- NaLi7Os4F24 (P42/mnm): ML-DFT-r2SCAN shear modulus 23.4 GPa
- CuCrO4 (C2), (100) surface, from the bulk band edges: ML-r²SCAN+U ionization energy 7.81 eV